Machine-learning estimates, not calculations

ML-r2SCAN+rVV10 run on trigonal platinum diselenide (0001) on cubic potassium bromide (110) (remark: this method failed a lab check: work of separation) finished: work of interfacial separation = 0.3 J/m^2
ML-r2SCAN+rVV10 run on antifluorite potassium sulfide (111) on γ-AgI(111)B finished: work of interfacial separation = 0.5 J/m^2
ML-r2SCAN+rVV10 run on cubic vanadium dihydride (111) on cubic SnF3(111) (remark: this method failed a lab check: work of separation) finished: work of interfacial separation = 1.1 J/m^2
ML-r2SCAN+rVV10 run on orthorhombic strontium zirconate (001) on fluorite thorium dioxide (110) finished: work of interfacial separation = 1.3 J/m^2
ML-r2SCAN+rVV10 run on Pnnm InS(101) on R-3m Th3N4(01-15) finished: work of interfacial separation = 0.9 J/m^2
ML-r2SCAN+rVV10 run on orthorhombic aluminum tantalate (010) on rhombohedral iron borate (10-11) finished: work of interfacial separation = 1.6 J/m^2
ML-r2SCAN+rVV10 run on I4/mmm Mn3Ga(001) on Im-3m V(100) finished: work of interfacial separation = 3.9 J/m^2
ML-r2SCAN+rVV10 run on P63/mmc PdTe(10-10) on Pnma Sr3SiO(100) (remark: this method failed a lab check: work of separation) finished: work of interfacial separation = 1.4 J/m^2
ML-r2SCAN+rVV10 run on hexagonal scandium diboride (0001) on rhombohedral RbDyO2(10-14) (remark: this method failed a lab check: work of separation) finished: work of interfacial separation = 1.7 J/m^2
ML-r2SCAN+rVV10 run on hexagonal copper(II) sulfide (0001) on hexagonal gallium nitride (0001)A (remark: this method failed a lab check: work of separation) finished: work of interfacial separation = 1.9 J/m^2
ML-r2SCAN+rVV10 run on P42/mnm IrO2(100) on P6422 TaSi2(10-11) finished: work of interfacial separation = 4.8 J/m^2
ML-r2SCAN+rVV10 run on Fm-3m Th(100) on Pm-3m K3AuO(100) (remark: this method failed a lab check: work of separation) finished: work of interfacial separation = 0.9 J/m^2
ML-r2SCAN+rVV10 run on rock-salt neodymium monosulfide (100) on cubic iridium triphosphide (100) (remark: this method failed a lab check: work of separation) finished: work of interfacial separation = 1.8 J/m^2
ML-r2SCAN+rVV10 run on cubic rubidium chloride (100) on trigonal hafnium disulfide (0001) finished: work of interfacial separation = 0.2 J/m^2
ML-r2SCAN+rVV10 run on orthorhombic titanium monosilicide (001) on hexagonal strontium(10-10) finished: work of interfacial separation = 1.5 J/m^2
ML-r2SCAN+rVV10 run on bcc vanadium(100) on C15 MgCu2(111) finished: work of interfacial separation = 3.4 J/m^2